Formula	Symmetry	Case	Method	Result
ZnMgY₆	I4/mmm	-	ML-r2SCAN	visible light transmittance of a 10 nm film 30.3 %
MnIrSe₄	P2₁/m	-	ML-r2SCAN+rVV10	V/N 20.7 Å³/atom
Cr₄NbTi	F222	-	ML-r2SCAN	ε2 at 0.5 eV excluding the intraband (Drude) term 48
Zr2VAl3	Cmcm	-	ML-r2SCAN	highest spin moment in any atom-centred sphere 1.85 μB
BiY₂K₃S₆	C2/m	-	ML-r2SCAN shifted to the HSE06 gap + spin-orbit coupling	589 nm absorption coefficient due to k-conserving transitions 0.0 per μm
Pt₆Fe₃Zn₄Cs₆Se₁₅S	Cm	-	ML-r2SCAN+rVV10 shifted to the HSE06 gap	direct absorption onset at α = 1 μm⁻¹ 1.80 eV
Bi₄Lu₂La₂B₄O₁₉	P2₁/c	at 300 kelvin	ML-r2SCAN	phonon thermal conductivity for a grain size of 100 nm 1.31 W/mK
Cs2ZrI6	R-3	-	ML-r2SCAN shifted to the HSE06 gap + spin-orbit coupling	estimated absorption onset relative to the band gap 0.115 eV